These calculated values have been blurred a little, so none is exact

According to approximate HSE06, a pair made of hafnium-site barium and hafnium-site calcium in baddeleyite-type hafnium dioxide (remark: the host may rearrange around Ba_Hf–Ca_Hf(0); the host may rearrange around Ba_Hf(0); the host may rearrange around Ca_Hf(0)) has an Eb for neutral pair from neutral constituents (energy cost of separating the pair) of 2.32 eV.